Predictions of a model fitted to DFT for real and hypothetical materials

With ML-r2SCAN+rVV10, we obtain for the (101) surface of Na2ZnSiSe2S2 in No. 125 a γ_surf of 0.43 J/m2.

With ML-HSE06 with spin–orbit coupling, we obtain for a GaAs1−xSbx (x = 0.3125)/InxGa1−xAs (x = 0.5) heterostructure, pseudomorphic on AlAs0.55Sb0.45(001) (remark: this method failed a lab check) a valence-band offset (GaAs0.6875Sb0.3125 minus In0.5Ga0.5As) of 0.33 eV.